Values estimated by a neural network for possibly hypothetical materials (not calculations).

At the ML-r²SCAN level, a neutral K monovacancy (VK) in K2MnO3 (C2/m, No. 12) shows a vacancy-induced change in total magnetic moment of 0.929 μB.